| Crystal | Space group | Case | Functional | Remark | Result |
|---|---|---|---|---|---|
| Tc4InAl intermetallic | #65 | - | ML-r²SCAN | - | incompressibility 228 GPa |
| Cs3Na2Cd2PbI11 | C2 | - | ML-r²SCAN+rVV10 | - | hole mass 2.04 m₀ |
| Na5Br4F | #71 | - | ML-r²SCAN+rVV10 | - | hole mass 2.15 m₀ |
| Sn (100) on top of TiSi2 (001) (C54 type) | - | - | ML-r²SCAN+rVV10 | this method failed a lab check | work of separation 1.60 J/m^2 |
| lanthanum germanide (La4Ge7) | #20 | - | ML-r²SCAN | - | bare plasma frequency ω_pl 1.86 eV |
| lanthanum palladium silicide (LaPdSi3) | #107 | (100)-oriented surface | ML-RPBE | - | E_ad of O using RPBE -1.56 eV |
| amorphous Al82Cu18 oxide | - | - | ML-r²SCAN+rVV10 | a learned potential made the glass | energy of formation ΔE_f -2.94 eV atom⁻¹ |
| nickel niobium oxide (Ni3NbO6) | #14 | antisite Nb on the Ni sublattice (Nb_{Ni}) | ML-HSE06 | further charges may be stable | (0/+) defect level above the top of the valence band 1.82 eV |
| amorphous Ta-Ti-Ba-O (cation ratio Ta:Ti:Ba = 76:14:10) | - | - | ML-r²SCAN+rVV10 | a learned potential made the glass | energy of formation ΔE_f -3.12 eV atom⁻¹ |
| Hg3SiO2F6 | #8 | - | ML-HSE06 | - | electronic dielectric constant 3.06 |
| barium aluminum germanide (Ba3Al2Ge3) | #63 | (010)-oriented surface | ML-r²SCAN | - | r²SCAN ΔE_ads(F) -2.29 eV |
| amorphous Se8Ge13Te79 | - | - | ML-HSE06 | a learned potential made the glass | estimated band gap (tail states excluded) 1.27 eV |
| InAs0.9375Sb0.0625/In0.25Al0.75As0.125Sb0.875 heterojunction on a (110) GaSb substrate | - | - | ML-HSE06 with spin–orbit coupling | this method failed a lab check | conduction band discontinuity ΔE_c (positive if higher in In0.25Al0.75As0.125Sb0.875) 1.39 eV |
| GeAu4S7 | #164 | - | ML-HSE06+D3 | - | formation energy from the elements 0.00 eV atom⁻¹ |
| VNi6Ge3O14 | #15 | - | ML-HSE06 | - | estimated electronic band gap 2.85 eV |
| 1L-MoSi2N4 supported on PdBi2 | - | - | ML-r²SCAN+rVV10 | - | work of adhesion W_adh for rigid separation 0.31 J/m^2 |
| amorphous Se-Ga-Co (31 at.% Ga and 14 at.% Co, balance Se) | - | - | ML-r²SCAN+rVV10 | a learned potential made the glass | tensile modulus 41.1 GPa |
| fcc Pt (110) on top of tetragonal LaOF (100) | - | - | ML-r²SCAN+rVV10 | this method failed a lab check | work of separation 1.56 J/m^2 |
| 1L-WSe2 supported on TiN (100) | - | - | ML-r²SCAN+rVV10 with HSE06 band edges | this method failed a lab check | Schottky barrier to the conduction band 0.20 eV |
| 1L-α-In2Se3 (tetrahedral In down) supported on Pb (110) | - | - | ML-r²SCAN+rVV10 with HSE06 band edges | this method failed a lab check | Schottky barrier to the conduction band 0.15 eV |
| orthorhombic CaTiO3 (010) on top of SiO2 (001) (P41212) | - | - | ML-r²SCAN+rVV10 | this method failed a lab check | work of separation 2.24 J/m^2 |
| lanthanum cobalt germanide (La3Co2Ge3) | #63 | - | ML-r²SCAN | - | bare plasma frequency ω_pl 1.58 eV |
| cubic HfW2O8 | - | Al replacing Hf (Al_{Hf}) | ML-HSE06 | further charges may be stable | (-/0) defect level above the top of the valence band 1.38 eV |
| Ga3Si6N11 | #189 | - | ML-r²SCAN | - | hole mass 1.97 m₀ |